Surrogate-model predictions

Q: What does ML-r²SCAN+rVV10 give for Sb(0001) on PtCoO2(11−20) (delafossite structure) (remark: this method has passed no lab check, and failed one on pairs that react)?
A: The interface separation energy is 1.42 J/m^2.

Task: estimate the ML-r²SCAN+rVV10 result for La(111) on HfO2(110) (polar orthorhombic hafnia type) (remark: this method failed a lab check: a work of adhesion's change between two substrates).
Answer: interface separation energy 1.83 J/m^2

Q: What does ML-r²SCAN+rVV10 give for a Hf(0001) (P6_3/mmc)/SrZrO3(110) (Pm-3m) stack (remark: this method failed a lab check: work of separation)?
A: The work of separation per unit area is 2.44 J/m^2.

Task: estimate the ML-r²SCAN+rVV10 result for a Rb2Te(111) (Fm-3m)/BaF2(111) (Fm-3m) stack.
Answer: work of separation per unit area 0.17 J/m^2

Task: estimate the ML-r²SCAN+rVV10 result for Pm-3m Cu3Au(100) on Fm-3m La(111).
Answer: work of separation per unit area 2.7 J/m^2

Task: estimate the ML-r²SCAN+rVV10 result for Aem2 Bi2TeO5(100) on R-3m NaYS2(10-14).
Answer: work of separation per unit area 0.64 J/m^2

Task: estimate the ML-r²SCAN+rVV10 result for CuZn(110) on Al2O3(0001) (corundum type) (remark: this method failed a lab check: a work of adhesion's change between two substrates).
Answer: interface separation energy 1.16 J/m^2

Task: estimate the ML-r²SCAN+rVV10 result for a PbS(110) (Fm-3m)/NdOBr(001) (P4/nmm) stack.
Answer: work of separation per unit area 0.32 J/m^2